ML estimates for possibly hypothetical materials (not calculations)

[ML-r²SCAN with HSE06 band edges] Zr₃In on InAlAs₂ (001) (remark: this method failed a lab check): Φ_Bn = 0.38 eV
[ML-r²SCAN+rVV10 with HSE06 band edges] interface between Pb (001) and LiYF₄ (101): Φ_Bn = 3.87 eV
[ML-r²SCAN] LiMgF₃ (P1̄), at a temperature of 300 K: isotopically pure lattice thermal conductivity = 5.4 W/(m·K)
[ML-r²SCAN on a learned potential's paths] manganese diboride (MnB₂) (P6/mmm), vacancy-mediated boron self-diffusion, path: the easiest: E_mig = 0.86 eV
[ML-r²SCAN+rVV10] Fm-3m LaTe(100) on P3121 BiPO4(0001) (remark: this method failed a lab check): separation work = 1.79 J m⁻²
[ML-HSE06] K2LiHfI6 (C2/m): predicted E_gap = 1.34 eV
[ML-r²SCAN] potassium cadmium trifluoride (KCdF₃) (Pm3̄m), (2 1 0) facet, from the bulk band edges: ionization potential = 6.24 eV
[ML-r²SCAN] CaRb₂PaSe₄ (I4̄2m): hole effective mass = 35 m_e
[ML-PBEsol] Mn₃Zn (Pm3̄n), (1 1 1) facet: workfunction = 4.31 eV
[ML-r²SCAN] BaLaGaO₄ (P2₁/m): hole effective mass = 3.05 m_e
[ML-r²SCAN] Sc₂Ta₃C₄ (C2/m): average linear thermal expansion coefficient at 300 K = 5.3 ×10⁻⁶ K⁻¹
[ML-r²SCAN] BeAs₈C₈ (R3̄m), temperature: 300: isotropic average of the lattice thermal conductivity tensor at 300 K without isotopic disorder (phonon Boltzmann equation, r2SCAN meta-GGA) = 65 W/(m·K)
[ML-r²SCAN+rVV10] Hf9Sc3Sn4 (I4/mmm): predicted E_gap = 0.00 eV
[ML-r²SCAN] Mg₂Zn₂IN₂F (P1̄) (remark: without LO-TO splitting): highest Γ-point phonon frequency = 704 cm-1
[ML-HSE06] CsKMg₂P₂ (P4mm): predicted E_gap = 2.09 eV
[ML-r²SCAN with HSE06's shift] a-SiTaON (29.3 at.% Si, 6.4 at.% Ta, 43 at.% O and 21.2 at.% N) (remark: a learned potential made the glass; this method failed a lab check): predicted E_g (Tauc) = 3.89 eV